crystal, symmetry, method, remark, difference between the lowest direct and fundamental band gaps (E_dir − E_g) in DD-r2SCANH [eV]
trimagnesium diarsenate, No. 14, ML-DD-r2SCANH with spin-orbit coupling, -, 0.013
GaYO₃, No. 221, ML-DD-r2SCANH with spin-orbit coupling, -, 0.640
BiLa₃O₄Cl₄, No. 38, ML-DD-r2SCANH with spin-orbit coupling, -, 0.074
La2SmAlAs4, P1, ML-DD-r2SCANH with spin-orbit coupling, 4f levels left out, 0.106
aluminium monotelluride, No. 58, ML-DD-r2SCANH with spin-orbit coupling, -, 0.308
Cu₆Na₂RbTe₆S₃, No. 2, ML-DD-r2SCANH with spin-orbit coupling, -, 0.091
WMgLu₂O₄N₂, No. 4, ML-DD-r2SCANH with spin-orbit coupling, -, 0.086
Ta₆Sr₂OF₁₆, No. 87, ML-DD-r2SCANH with spin-orbit coupling, -, 0.007
Zn₄Al₈Zr₃SiN₁₆, No. 12, ML-DD-r2SCANH with spin-orbit coupling, -, 0.145
Sr4Ni2O7, Cmmm, ML-DD-r2SCANH with spin-orbit coupling, -, 0.091
Be₃Ga₃Ge₂SbPb₉O₂₆, No. 2, ML-DD-r2SCANH with spin-orbit coupling, -, 0.063
ZrAu₂Se₃, No. 12, ML-DD-r2SCANH with spin-orbit coupling, -, 0.049
MoO₅Te, No. 25, ML-DD-r2SCANH with spin-orbit coupling, -, 0.158
Nb₃Zn₃Li₄O₁₂Cl, No. 161, ML-DD-r2SCANH with spin-orbit coupling, -, 0.014
K3La4AgTe8, Cm, ML-DD-r2SCANH with spin-orbit coupling, -, 0.137
NaBa4B10S18ClF2, P21/c, ML-DD-r2SCANH with spin-orbit coupling, -, 0.012
InSmO₃, No. 141, ML-DD-r2SCANH, 4f levels left out, 0.141
AlAgSb12O23, Pna21, ML-DD-r2SCANH with spin-orbit coupling, -, 0.038
C₁₂H₈FeN₄S₂, No. 15, ML-DD-r2SCANH with spin-orbit coupling, -, 0.049
NaCa4B10O18ClF2, P21/c, ML-DD-r2SCANH with spin-orbit coupling, -, 0.013
MgCa₃Te₄, No. 166, ML-DD-r2SCANH with spin-orbit coupling, -, 0.790
AlMgZnPN₄, No. 82, ML-DD-r2SCANH with spin-orbit coupling, -, 0.516
K₃FrS₂, No. 51, ML-DD-r2SCANH with spin-orbit coupling, -, 0.018